- (100) LaB<sub>2</sub>C surface (No. 51): ML-GGA-PBEsol surface formation energy 1.53 J/m²
- (31-1) Y<sub>2</sub>(CN<sub>2</sub>)<sub>3</sub> surface (No. 12): ML-r²SCAN ionisation energy 5.60 eV
- a-Te<sub>0.4</sub>Pb<sub>0.21</sub>Ti<sub>0.21</sub>Bi<sub>0.18</sub>O<sub>x</sub>: ML-r2SCAN with HSE06's shift (remark: a learned potential made the glass; this method failed a lab check) estimated Tauc bandgap E<sub>g</sub> 3.54 eV
- BaCaGa4 (I-4): ML-r²SCAN electrical resistivity at 300 K 62 μΩ-cm
- BaSn2F6 (C2/c), Sn and Ba on each other's sites, charge: 0: ML-r²SCAN ΔE for site exchange of a nearby atom pair 1.12 eV
- crystalline Re/SiO<sub>2</sub> gate stack: ML-r²SCAN (remark: a learned potential made the glass; this method failed a lab check) effective work function 4.55 eV
- SrMg<sub>3</sub>Ga<sub>8</sub>Cu<sub>2</sub>Pd<sub>6</sub> (No. 115): ML-r²SCAN bulk modulus 97 GPa
- Ag2W3Se3O16 (C2): ML-r2SCAN+rVV10 shear modulus μ 22.8 GPa
- Mg impurity in Ag at T = 600 K: ML-r²SCAN free energy change per solute atom on segregation from the bulk to grain boundaries -0.14 eV
- InAs<sub>1−x</sub>Sb<sub>x</sub> (x = 0.0625)–In<sub>0.1875</sub>Al<sub>0.25</sub>Ga<sub>0.5625</sub>As heterointerface, pseudomorphic on Ge(110): ML-HSE06 + spin-orbit coupling (remark: this method failed a lab check) barrier height for electrons going from InAs<sub>0.9375</sub>Sb<sub>0.0625</sub> to In<sub>0.1875</sub>Al<sub>0.25</sub>Ga<sub>0.5625</sub>As 0.70 eV
- HfMn on amorphous Al2O3 with 7 O/nm² between them: ML-r²SCAN (remark: a learned potential made the glass) work per unit area to separate the interface without relaxation 2.82 J/m²
- HfCu3H (R3m): ML-r²SCAN shear modulus μ 57 GPa
- (100) Ta<sub>13</sub>Nb<sub>2</sub> surface (No. 136): ML-r²SCAN E<sub>vac</sub> − E<sub>F</sub> 3.98 eV
- GeSe2 (C2/c), Ge and Se on each other's sites, charge: 0: ML-r²SCAN ΔE for site exchange of a nearby atom pair 2.68 eV
- AlGaAs<sub>2</sub>(001) covered by ScPd: ML-r²SCAN interfacial energy 0.12 J/m²
- NaNbO<sub>3</sub>–K<sub>x</sub>Na<sub>1−x</sub>TaO<sub>3</sub> (x = 0.5) heterointerface, pseudomorphic on AgTaO<sub>3</sub>(001): an ML model of a dielectric-dependent hybrid + spin-orbit coupling (remark: this method failed a lab check) barrier height for electrons going from NaNbO<sub>3</sub> to K<sub>0.5</sub>Na<sub>0.5</sub>TaO<sub>3</sub> 0.45 eV
- 2L-FeVTe<sub>4</sub>: ML-r2SCAN+rVV10 (remark: this method failed a lab check) energy per unit area required to separate the layers 0.370 J/m²
- BeAl<sub>2</sub>Se<sub>4</sub> (No. 139): ML-HSE06 with spin-orbit coupling where it matters, averaged at 300 K, over all directions average effective mass of holes with the HSE06 hybrid functional 0.66 m0
- amorphous tungsten titanium zirconium oxynitride (W<sub>0.51</sub>Ti<sub>0.26</sub>Zr<sub>0.23</sub>O<sub>1.077</sub>N<sub>0.955</sub>): ML-r²SCAN (remark: a learned potential made the glass) static k value 24.2
- Ni<sub>2</sub>Pd<sub>3</sub>O<sub>8</sub> (No. 166): ML-HSE estimated band gap E<sub>g</sub> 2.49 eV
- La<sub>8</sub>Mg<sub>6</sub>Cd<sub>2</sub>O<sub>3</sub> (No. 65): ML-r2SCAN+rVV10 formation energy from the elements -1.10 eV/atom
- amorphous Fe71Si16Ta13: ML-r²SCAN (remark: a learned potential made the glass; the modulus is about 15% above a fully relaxed glass's) Young modulus 159 GPa
- single-layer MoSSe (S side down)/graphite interface: ML-r2SCAN+rVV10 with HSE06 band edges (remark: this method failed a lab check) Φ<sub>Bn</sub> 0.21 eV
- (100) Sr<sub>4</sub>LaBiTa<sub>2</sub>O<sub>12</sub> surface (No. 1): ML-r²SCAN surface formation energy 0.95 J/m²